Estimates, from a fitted model

Table. ML-estimated phonon thermal conductivity [W/(m K)].
O0.0098Ca0.9702Fe4Sb12.08: 1.6
BaEuBi: 1.2
Im-3 Sr0.94Os0.1Fe3.9Sb12.08: 1.6
TmCuSb0.2As1.8: 2.6
PrMgSb2: 2.4
I-42d MgSnSb2: 4.8
Ba3SnP2Se8: 0.50
Ag3GeP7: 1.7
Ge0.96Si0.04OSe: 3.0
Rb0.1Ag1.9P2O7: 3.4
EuCd2N2: 4.9
ScInPd: 3.8
Ba2CaAs2: 1.1
ZnSbAu: 2.1
Zr2AlCu: 9
Nb0.8Sb0.3Bi0.7Co: 3.2
Ti3Os: 10
RhSi0.92Ge0.08: 5.1
Sr2La15YbBi11: 1.6
Tb0.5La0.5RhIn5: 2.4
Im-3 Ca0.735Eu0.245Fe4Sb12.08: 1.5
Fe2AlS: 10
RbZnP: 3.9
Eu2Sb2Hg: 0.58